Learned estimates of DFT results for possibly hypothetical materials (not calculations):

ML-r2SCAN+rVV10 predicts that Cd5Al6O14 in Cmc2_1, #36 has a lattice contribution to the thermal conductivity at 300 K (directional average, single isotope per element, r2SCAN + BTE) of 4 W/mK.

ML-r2SCAN predicts that Ca2BeN2 in C2/m, #12 (for T = 300 K) has an isotopically pure lattice thermal conductivity of 9 W/mK.

ML-r2SCAN predicts that Ca(IO3)2 in Immm, #71 has a lattice contribution to the thermal conductivity at 300 K (directional average, single isotope per element, r2SCAN + BTE) of 1.7 W/mK.

ML-r2SCAN predicts that La2Ce4O11 in C2/m (temperature: 300) has a lattice contribution to the thermal conductivity at 300 K (directional average, single isotope per element, r2SCAN + BTE) of 6 W/mK.

ML-r2SCAN gives ThAgPO in P-1 (temperature: 300) a lattice contribution to the thermal conductivity at 300 K (directional average, single isotope per element, r2SCAN + BTE) of 3.1 W/mK.

ML-r2SCAN+rVV10 gives Ag2SiTe3 in Cmc2_1, #36 (temperature: 300) a lattice contribution to the thermal conductivity at 300 K (directional average, single isotope per element, r2SCAN + BTE) of 0.5 W/mK.

ML-r2SCAN+U predicts that MoAuO3 in P2_1/m, #11 (for T = 300 K) has an isotopically pure lattice thermal conductivity of 12 W/mK.

ML-r2SCAN gives Ce3Si3Ge2O16 in Cc (at 300 K) an isotopically pure lattice thermal conductivity of 2.3 W/mK.

ML-r2SCAN+rVV10 predicts that AgAlGeTe4 in I-4, #82 (temperature: 300) has a lattice contribution to the thermal conductivity at 300 K (directional average, single isotope per element, r2SCAN + BTE) of 2.4 W/mK.

ML-r2SCAN+rVV10 gives Ba6AlSi6As9 in P-1, #2 (for T = 300 K) an isotopically pure lattice thermal conductivity of 1.0 W/mK.

ML-r2SCAN gives ErSiBO5 in R3, #146 (for T = 300 K) an isotopically pure lattice thermal conductivity of 5 W/mK.

ML-r2SCAN gives PtScTaO6 in P4_2nm, #102 (for T = 300 K) an isotopically pure lattice thermal conductivity of 15 W/mK.

ML-r2SCAN predicts that BaMgSbF7 in P2_1/c, #14 (for T = 300 K) has an isotopically pure lattice thermal conductivity of 1.0 W/mK.

ML-r2SCAN predicts that Y3Lu21Cu8O48 in Cmce, #64 (temperature: 300) has a lattice contribution to the thermal conductivity at 300 K (directional average, single isotope per element, r2SCAN + BTE) of 4 W/mK.

ML-r2SCAN predicts that Mg3InCuHgSe4S2 in Cm, #8 (temperature: 300) has a lattice contribution to the thermal conductivity at 300 K (directional average, single isotope per element, r2SCAN + BTE) of 1.9 W/mK.

ML-r2SCAN+rVV10 predicts that ordered CuSn0.5Si0.5Se2 in P3_121, #152 (for T = 300 K) has an isotopically pure lattice thermal conductivity of 0.8 W/mK.